Machine-learning estimates, not calculations

ML-r2SCAN+rVV10 run on P-4m2 AlInP2(100) [zincblende (110)] on C2/c ZrMo2O8(001) finished: work of separation (WoS) = 0.76 J m-2
ML-r2SCAN+rVV10 run on cubic ZrIr₃(100)/tetragonal Cu₂CdGeSe₄(001) (remark: this method failed a lab check: work of separation) finished: work of separation (WoS) = 2.6 J m-2